ZnK2O2 (Ibam) was studied in ML-r2SCAN, where its static εr equals 9.7.
PdZn on Ge(111) was studied in ML-r²SCAN with HSE06 band edges (remark: this method failed a lab check), where its Schottky barrier height for electrons equals 0.63 eV.
an In0.4375Ga0.5625As/GaAs0.8125P0.1875 heterostructure, coherently strained to (001)-oriented GaAs was studied in ML-HSE06 + spin-orbit coupling (remark: this method failed a lab check), where its Ec(GaAs0.8125P0.1875) - Ec(In0.4375Ga0.5625As) equals 0.44 eV.
Within ML-r²SCAN, quasi-harmonic to first order, LaYSi2Ge2Pt18 (R-3m) is found to have a r²SCAN orientation-averaged coefficient of linear thermal expansion at 300 K of 9.4 ppm/K.
Pnma NdBO3(100) on Cm ScAl3N4(010) [wurtzite (11-20)] was studied in ML-r²SCAN+rVV10 with HSE06 band edges (remark: 4f levels left out), where its Ev(NdBO3) - Ev(ScAl3N4) equals -1.60 eV.
Within ML-HSE06, on the structure from r²SCAN, La(OH)2I (P21/m) is found to have a high-frequency dielectric constant of 3.77.
Ba2NiIn2O6 (R-3m) was studied in ML-HSE06, where its predicted band gap equals 2.55 eV.
Sr2PdGe3 (R-3m) was studied in ML-r2SCAN, where its compression modulus equals 62 GPa.
CdYAsO (P4/nmm) was studied in ML-r²SCAN+rVV10, where its average lattice thermal conductivity κL at 300 K without isotope scattering (Boltzmann transport equation, r2SCAN) equals 3.6 W m⁻¹ K⁻¹.
Within ML-r²SCAN+rVV10, amorphous Zn17.4In10.9Ga7.4Al7.8O56.5 (remark: a learned potential made the glass) is found to have a density (d) of 5.42 g/cm³.
Within ML-r2SCAN, HfCoRbS3 (P21/m) is found to have a predicted band gap of 0.45 eV.
Within ML-r2SCAN, Cd8MgS9 (P-1) is found to have a predicted band gap of 1.76 eV.
Within ML-r2SCAN, Pt9Mn2Hf (P-43m) is found to have a predicted band gap of 0.00 eV.
Sn2In2O7 (Fd-3m) was studied in ML-HSE06 with spin-orbit coupling where it matters, over all directions, where its electron effective mass m* equals 0.206 mₑ.
Within ML-r2SCAN, CaPuV2O8 (C2/m) is found to have a valence-band hole effective mass of 8.9 mₑ.
a Pt3Sn (111) coating on SiC (11−20) (4H type) was studied in ML-r²SCAN+rVV10 with HSE06 band edges, where its Schottky barrier height for electrons equals 1.74 eV.
Within ML-r2SCAN, GaIn3S4 (P3221) (at 300 K) is found to have a lattice thermal conductivity κ_pure of isotopically pure material of 2.15 W m⁻¹ K⁻¹.
WSrCa2O6 (P21/c) was studied in ML-r2SCAN, where its electron effective mass m* equals 1.34 mₑ.
IrGa5 (P-3m1) was studied in ML-r2SCAN, where its predicted band gap equals 0.00 eV.
Within ML-HSE06 + spin-orbit coupling, InAs0.75Sb0.25/Al0.125Ga0.875As0.1875Sb0.8125 on GaSb(001) (remark: this method failed a lab check) is found to have an Ev(InAs0.75Sb0.25) - Ev(Al0.125Ga0.875As0.1875Sb0.8125) of -0.21 eV.
O_i in NbLi7O6 (R3) was studied in ML-r²SCAN with HSE06 band edges (remark: further charges may be stable), where its charge-state transition level (0/−) referenced to the VBM equals 2.87 eV.
a (001)-oriented SnNi9Cr2 surface (P4/mmm) was studied in ML-r2SCAN, where its vacuum work function equals 4.46 eV.
a (110)-oriented WCuO3 surface (C2/m) (from the bulk band edges) was studied in ML-HSE06, where its VBM depth below vacuum equals 6.13 eV.
AlGaBeGeN4 (I-4) was studied in ML-r2SCAN, where its electron effective mass m* equals 0.33 mₑ.
Mg6AgPt3 (P21/m) was studied in ML-r2SCAN, where its enthalpy of formation equals -0.63 eV/atom.
Within ML-r²SCAN+rVV10, amorphous Mg34.3Al5.9Si5.5O54.2 (remark: a learned potential made the glass) is found to have a formation energy per atom of -2.98 eV/atom.
In0.3125Ga0.6875As0.3125Sb0.6875/In0.3125Al0.6875As0.75Sb0.25 on GaAs0.25Sb0.75(001) was studied in ML-HSE06 + spin-orbit coupling (remark: this method failed a lab check), where its Ev(In0.3125Ga0.6875As0.3125Sb0.6875) - Ev(In0.3125Al0.6875As0.75Sb0.25) equals 0.62 eV.
Within ML-r²SCAN+rVV10, amorphous indium-gallium-tellurium (50 at.% In, 17 at.% Ga and 33 at.% Te) (remark: a learned potential made the glass) is found to have a formation energy per atom of -0.16 eV/atom.
monolayer MoS2 on ZrN(100) was studied in ML-r²SCAN+rVV10, where its unrelaxed work of separation W_sep equals 1.27 J m-2.
Within ML-r²SCAN+rVV10, amorphous germanium-tellurium-selenium (37 at.% Ge, 11 at.% Te and 52 at.% Se) (remark: a learned potential made the glass) is found to have a formation energy per atom of -0.14 eV/atom.
Ca2Mn9O13 (P-1) was studied in ML-r²SCAN+U (remark: without LO-TO splitting), where its top zone-centre optical mode equals 591 1/cm.
TiO2 (101) [I41/amd] on top of V2MoO8 (010) was studied in ML-r²SCAN+rVV10 with HSE06 band edges, where its Ev(TiO2) - Ev(V2MoO8) equals -0.73 eV.